Surrogate-model predictions

| compound | theory | remark | work of separation [J/m²] |
|---|---|---|---|
| Pm-3m BaMoO$_{3}$ (100) on R-3m NaYS$_{2}$ (10-14) | estimated r2SCAN+rVV10 | this method failed a lab check: work of separation | 1.87 |
| R-3c Al$_{2}$O$_{3}$ (0001) on R-3m RbLuS$_{2}$ (0001) | estimated r2SCAN+rVV10 | - | 0.49 |
| Pnma Pt2Ge3(100) on I4/mmm Ba2ZrO4(110) | estimated r2SCAN+rVV10 | this method failed a lab check: work of separation | 1.24 |
| P6$_{3}$/mmc Hf$_{3}$Al$_{3}$C$_{5}$ (0001) on Pm-3m ThRh$_{3}$ (110) | estimated r2SCAN+rVV10 | - | 4.51 |
| CuAl2-type Mo$_{2}$B (101)–K (110) interface | estimated r2SCAN+rVV10 | this method has passed no lab check, and failed one on pairs that react | 1.11 |
| Cmcm YGe (010) on P-3m1 PtTe$_{2}$ (0001) | estimated r2SCAN+rVV10 | - | 1.28 |
| P6$_{3}$/mmc Zn (0001) on Fd-3m Ge (111) | estimated r2SCAN+rVV10 | this method failed a lab check: work of separation | 1.43 |
| I4/mmm NbPd$_{3}$ (112) on P2$_{1}$/m HfS$_{3}$ (001) | estimated r2SCAN+rVV10 | this method failed a lab check: work of separation | 1.43 |
| Fd-3m Co3O4(110) on Fm-3m CaF2(110) | estimated r2SCAN+rVV10 | - | 1.19 |
| P4$_{2}$/mnm RuO$_{2}$ (100) on I-42d AgInTe$_{2}$ (110) | estimated r2SCAN+rVV10 | this method failed a lab check: work of separation | 0.89 |
| Sr2GeSe4(010) grown on Cs2PtCl6(110) | estimated r2SCAN+rVV10 | - | 0.37 |
| Fm-3m Cu (110) on I4/m Nb$_{5}$Te$_{4}$ (100) | estimated r2SCAN+rVV10 | - | 0.87 |